{"formula": "Sn2As2S6", "sg": "Pc", "case": "neutral S vacancy, S-rich", "xc": "ML-DFT (r2SCAN)", "formation energy [eV]": 0.73}
{"formula": "RbPd(SO4)2", "sg": "P-1", "case": "V_O^{×}, O-rich conditions", "xc": "ML-hybrid DFT (HSE06)", "formation energy [eV]": 1.35}
{"formula": "FrPdH", "sg": "Cmcm", "case": "neutral H vacancy, H-rich", "xc": "ML-DFT (r2SCAN)", "formation energy [eV]": 0.97}
{"formula": "SrNd2Te4", "sg": "Pnma", "case": "V_Nd^{×}, Nd-rich conditions", "xc": "ML-r²SCAN+rVV10", "formation energy [eV]": 6.68}
{"formula": "La3AsTe3", "sg": "R3m", "case": "V_Te^{×}, Te-rich conditions", "xc": "ML-DFT (r2SCAN)", "formation energy [eV]": 3.48}
{"formula": "InSn7", "sg": "P-43m", "case": "V_In^{×}, In-rich conditions", "xc": "ML-DFT (r2SCAN)", "formation energy [eV]": 1.32}
{"formula": "Ra2In13", "sg": "P-1", "case": "V_In^{×}, In-rich conditions", "xc": "ML-DFT (r2SCAN)", "formation energy [eV]": 0.23}
{"formula": "C8H16N2O6", "sg": "P21/c", "case": "V_C^{×}, C-rich conditions", "xc": "ML-r²SCAN+rVV10", "formation energy [eV]": 0.69}
{"formula": "Rb2Ag2HfTe4", "sg": "P42/mcm", "case": "V_Ag^{×}, Ag-rich conditions", "xc": "ML-DFT (r2SCAN)", "formation energy [eV]": 1.01}
{"formula": "Sr2PdPb3F12", "sg": "R3", "case": "V_Pb^{×}, Pb-rich conditions", "xc": "ML-DFT (r2SCAN)", "formation energy [eV]": 5.23}
{"formula": "Ba6Bi2S9", "sg": "C2/c", "case": "neutral S vacancy, S-rich", "xc": "ML-r²SCAN+rVV10", "formation energy [eV]": 2.47}
{"formula": "ZnCuO2", "sg": "R-3m", "case": "V_O^{×}, O-rich conditions", "xc": "ML-r²SCAN+U", "formation energy [eV]": 2.59}
{"formula": "ZrWMoO7", "sg": "C2/m", "case": "V_Zr^{×}, Zr-rich conditions", "xc": "ML-DFT (r2SCAN)", "formation energy [eV]": 8.55}
{"formula": "MnHf15O32", "sg": "P1", "case": "V_Hf^{×}, Hf-rich conditions", "xc": "ML-r²SCAN+U", "formation energy [eV]": 15.18}
{"formula": "Ba3Ga2(PO4)4", "sg": "P21/c", "case": "V_O^{×}, O-rich conditions", "xc": "ML-hybrid DFT (HSE06)", "formation energy [eV]": 4.43}
{"formula": "YMgZn", "sg": "P-62m", "case": "V_Mg^{×}, Mg-rich conditions", "xc": "ML-DFT (r2SCAN)", "formation energy [eV]": 1.46}